| formula | space group | method | remark | result |
|---|---|---|---|---|
| LiZn2Mn3O8 | C2/m, No. 12 | ML-r2SCAN+U | - | estimated bandgap 0.5 eV |
| Mg3ZrNb | R-3m, No. 166 | ML-r2SCAN | - | ħω_p 3.5 eV |
| CuZn(110)/lanthanum aluminate (10−14) interface | - | ML-r2SCAN+rVV10 with HSE06 band edges | - | n-type Schottky barrier height 1.6 eV |
| In0.25Ga0.75As/GaAs0.9375P0.0625 heterojunction (substrate: GaAs(001)) | - | ML-HSE06 + SOC | this method failed a lab check | conduction band offset ΔE_c (positive if lower in In0.25Ga0.75As) 0.3 eV |